Estimated by a model fitted to DFT

crystal & functional & work of separation [J/m²] \\
\hline
hexagonal Tc(10-11) on top of face-centered cubic Ag(110) & estimated r2SCAN+rVV10 & 2.97 \\